Estimated by a model fitted to DFT

| compound | symmetry | case | method | result |
|---|---|---|---|---|
| alpha-quartz SiO2 | - | Cu interstitial neighboring the Li interstitial | ML-estimated HSE06 | pair binding energy (positive means attraction) for (Cu_i-Li_i)²⁻ from Cu_i¹⁻ + Li_i¹⁻ -0.05 eV |
| zinc-blende ZnS | - | Ti substitutional on Zn neighboring the Cu interstitial | ML-estimated HSE06 | pair binding energy (positive means attraction) for neutral pair from neutral constituents 0.74 eV |
| w-AlN | - | C substitutional on Al neighboring the O interstitial | ML-estimated HSE06 | pair binding energy (positive means attraction) for (C_Al-O_i)¹⁺ from C_Al¹⁺ + O_i⁰ 1.49 eV |
| diamond (C) | - | substitutional P dopant neighboring the N interstitial | ML-estimated HSE06 | pair binding energy (positive means attraction) for (P_C-N_i)⁰ from P_C¹⁺ + N_i¹⁻ 1.84 eV |
| baddeleyite-type HfO2 | - | Si substitutional on Hf neighboring a Si substitutional on O | ML-estimated HSE06 | pair binding energy (positive means attraction) for (Si_Hf-Si_O)⁶⁺ from Si_Hf⁰ + Si_O⁶⁺ 2.62 eV |
| c-Si | - | Mn interstitial neighboring the vanadium interstitial | ML-predicted HSE06 | pair binding energy (positive means attraction) for (Mn_i-vanadium_i)²⁺ from Mn_i¹⁺ + vanadium_i¹⁺ 0.64 eV |
| hafnon (HfSiO4) | - | Na substitutional on Si neighboring the C interstitial | ML-predicted HSE06 | pair binding energy (positive means attraction) for (Na_Si-C_i)²⁻ from Na_Si³⁻ + C_i¹⁺ 2.42 eV |
| zinc-blende SiGe | - | Sc substitutional on Si neighboring a Si monovacancy, chemically ordered alloy | ML-estimated HSE06 | pair binding energy (positive means attraction) for (Sc_Si-V_Si)¹⁻ from Sc_Si¹⁻ + V_Si⁰ 0.37 eV |
| quartz-type GeO2 | - | S substitutional on O neighboring the Cr interstitial | surrogate HSE06 | pair binding energy (positive means attraction) for (S_O-Cr_i)¹⁻ from S_O⁰ + Cr_i¹⁻ 0.52 eV |
| beta-Ga2O3 | C2/m | Ga monovacancy neighboring a native O interstitial | ML-estimated HSE06 | pair binding energy (positive means attraction) for (V_Ga-O_i)¹⁻ from V_Ga¹⁻ + O_i⁰ 1.95 eV |
| InGaZnO4 | P2/m | In on the Ga site neighboring a Zr substitutional on Zn, chemically ordered alloy | surrogate HSE06 | pair binding energy (positive means attraction) for Fermi energy at the valence band edge -0.03 eV |
| zinc-blende InP | F-43m | N on P's site next to interstitial Cl | ML-predicted HSE06 | pair binding energy (positive means attraction) for Fermi energy at mid-gap 0.73 eV |
| HfZrO4 | Pc | P substitutional on Zr neighboring a Ti substitutional on Hf, chemically ordered alloy | surrogate HSE06 | pair binding energy (positive means attraction) for Fermi energy at mid-gap 0.41 eV |
| hexagonal GaN | - | C substitutional on N neighboring an I substitutional on N | estimated HSE06 | pair binding energy (positive means attraction) for (C_N-I_N)¹⁺ from C_N¹⁻ + I_N²⁺ 1.06 eV |
| hexagonal La2O3 | - | C substitutional on La neighboring a F substitutional on O | surrogate HSE06 | pair binding energy (positive means attraction) for (C_La-F_O)²⁺ from C_La¹⁺ + F_O¹⁺ 0.45 eV |
| CaF2 | Fm-3m | Li on Ca's site next to interstitial Li | ML-HSE06 | pair binding energy (positive means attraction) for (Li_Ca-Li_i)⁰ from Li_Ca¹⁻ + Li_i¹⁺ 1.17 eV |
| ceria (CeO2) | Fm-3m | C substitutional on Ce neighboring a Li substitutional on Ce | ML-predicted HSE06 | pair binding energy (positive means attraction) for (C_Ce-Li_Ce)³⁻ from C_Ce⁰ + Li_Ce³⁻ 0.91 eV |
| cubic In2O3 | - | Ca substitutional on In neighboring the H interstitial | ML-estimated HSE06 | pair binding energy (positive means attraction) for Fermi energy at mid-gap 0.74 eV |
| sapphire (Al2O3) | - | Hf substitutional on Al neighboring a Te substitutional on O | surrogate HSE06 | pair binding energy (positive means attraction) for Fermi energy at the valence band edge -0.93 eV |
| MgO | Fm-3m | Be interstitial neighboring the Cu interstitial | ML-HSE06 | pair binding energy (positive means attraction) for Fermi energy at the valence band edge -1.62 eV |
| 4H-SiC | P63mc | Mg substitutional on Si neighboring a W substitutional on Si | ML-predicted HSE06 | pair binding energy (positive means attraction) for (Mg_Si-W_Si)¹⁻ from Mg_Si²⁻ + W_Si¹⁺ 1.29 eV |
| Ge-I | - | Li interstitial neighboring the Na interstitial | ML-predicted HSE06 | pair binding energy (positive means attraction) for (Li_i-Na_i)²⁺ from Li_i¹⁺ + Na_i¹⁺ -0.2 eV |
| 2H-WSe2 | - | Re substitutional on W neighboring the N interstitial | ML-HSE06 | pair binding energy (positive means attraction) for (Re_W-N_i)¹⁺ from Re_W¹⁺ + N_i⁰ 0.32 eV |
| 2H-WS2 | - | I substitutional on S neighboring a Na substitutional on W | surrogate HSE06 | pair binding energy (positive means attraction) for (I_S-Na_W)¹⁻ from I_S¹⁺ + Na_W²⁻ 1.4 eV |
| m-ZrO2 | - | B substitutional on Zr neighboring a P substitutional on Zr | ML-HSE06 | pair binding energy (positive means attraction) for (B_Zr-P_Zr)²⁺ from B_Zr¹⁺ + P_Zr¹⁺ 0.98 eV |
| ZrSiO4 | I41/amd | Sc substitutional on Si neighboring the Cu interstitial | surrogate HSE06 | pair binding energy (positive means attraction) for Fermi energy at mid-gap 0.72 eV |
| rutile SnO2 | - | Br substitutional on O neighboring a Sb substitutional on Sn | ML-predicted HSE06 | pair binding energy (positive means attraction) for (Br_O-Sb_Sn)²⁺ from Br_O¹⁺ + Sb_Sn¹⁺ -0.56 eV |
| zinc-blende BN | - | Ag substitutional on B neighboring a C substitutional on B | surrogate HSE06 | pair binding energy (positive means attraction) for (Ag_B-C_B)¹⁻ from Ag_B²⁻ + C_B¹⁺ 1.94 eV |
| wurtzite ZnO | - | Na substitutional on Zn neighboring a Na substitutional on Zn | surrogate HSE06 | pair binding energy (positive means attraction) for (Na_Zn-Na_Zn)²⁻ from Na_Zn¹⁻ + Na_Zn¹⁻ -0.56 eV |
| cubic Y2O3 | Ia-3 | Be substitutional on Y neighboring a Hf substitutional on Y | surrogate HSE06 | pair binding energy (positive means attraction) for neutral pair from neutral constituents 4.45 eV |
| rhombohedral LaAlO3 | - | Cu substitutional on Al neighboring a La monovacancy | ML-HSE06 | pair binding energy (positive means attraction) for (Cu_Al-V_La)²⁻ from Cu_Al⁰ + V_La²⁻ 0.68 eV |
| CuAu-I ordered InGaAs2 | P-4m2 | As monovacancy neighboring the Mn interstitial, chemically ordered alloy | surrogate HSE06 | pair binding energy (positive means attraction) for neutral pair from neutral constituents 0.93 eV |